Surrogate-model predictions

Compound & Symmetry & Case & Theory & Binding energy (positive if they attract) (Li_Hf(-1) + Mg_Hf(0) → Li_Hf–Mg_Hf(-1)) [eV] \\
\hline
monoclinic HfO2 & P21/c & Li on Hf's site next to Mg on Hf's site & ML-estimated HSE06 & 1.2 \\